Within ML-RPBE, a (11-20)-oriented surface of Ti3NbGa2C2 (P3m1, no. 156) is found to have an adsorption energy of atomic hydrogen at the GGA-RPBE level of -0.80 eV.
Within an ML model of the study of adsorption in HSE06 (starting from r2SCAN+rVV10's structures), a (0001)-oriented surface of Ba2Pt3O8 (P6522, no. 179) is found to have a HSE06 ΔE_ads(S) of 0.06 eV.
A (10-11)-oriented surface of SrSb4Se7 (P-3m1, no. 164) was studied in ML-r²SCAN, where its r2SCAN Ead(CO) equals -0.32 eV.
A (110)-oriented surface of Mo5In4 (I4/mmm, no. 139) was studied in ML-r²SCAN, where its meta-GGA (r2SCAN) adsorption energy for *Cl equals -1.47 eV.
Within an ML model of the study of adsorption in HSE06+D4 (starting from r2SCAN+D4's structures), a (001)-oriented surface of Zr3RuC4 (I4/mmm, no. 139) is found to have an adsorption energy E_ads of CO calculated using HSE06 with the D4 dispersion correction of -1.36 eV.
A (0001)-oriented surface of Ta3AlBi (P-6m2, no. 187) was studied in an ML model of the study of adsorption in HSE06 (starting from r2SCAN+rVV10's structures), where its CO adsorption energy (HSE06) equals -2.42 eV.
The (102) surface of ZnIn2O4 (Pnma) was studied in an ML model of the study of adsorption in HSE06+D4 (starting from r2SCAN+rVV10's structures), where its adsorption energy E_ads of CO calculated using HSE06 with the D4 dispersion correction equals -0.70 eV.
Within an ML model of the study of adsorption in HSE06 (starting from r2SCAN's structures), the (107) surface of K2CuO2 (Immm) is found to have a HSE06 ΔE_ads(H) of -1.06 eV.
Within an ML model of the study of adsorption in HSE06+D4 (starting from r2SCAN's structures), a (210)-oriented surface of IrPtSi (Pnma, no. 62) is found to have a ΔE_ads of H (HSE06-D4) of -0.83 eV.
A (10-13)-oriented surface of LaSc2In (P63/mmc, no. 194) was studied in an ML model of the study of adsorption in HSE06 (starting from r2SCAN's structures), where its HSE06 ΔE_ads(S) equals -3.88 eV.
A (0001)-oriented surface of ordered Ba0.5Sr0.5Cu (P-3m1, no. 164) was studied in ML-RPBE, where its adsorption energy of atomic hydrogen at the GGA-RPBE level equals -0.38 eV.
A (10-10)-oriented surface of Cu12(CO4)(PO4)3 (P3m1, no. 156) was studied in ML-r²SCAN, where its meta-GGA (r2SCAN) adsorption energy for *N equals 1.91 eV.
The (10-13) surface of NiPt3Sn4 (P-3m1) was studied in ML-r²SCAN, where its meta-GGA (r2SCAN) adsorption energy for *O equals 0.87 eV.
A (010)-oriented surface of CdS2 (Pbca, no. 61) was studied in ML-RPBE, where its ΔE_CO* (RPBE) equals -0.20 eV.
Within ML-RPBE, a (001)-oriented surface of Ba4GaSn (P-1, no. 2) is found to have an adsorption energy of atomic carbon at the GGA-RPBE level of 3.03 eV.
The (112) surface of SrAuGa (Imm2) was studied in ML-RPBE, where its adsorption energy of atomic carbon at the GGA-RPBE level equals 3.47 eV.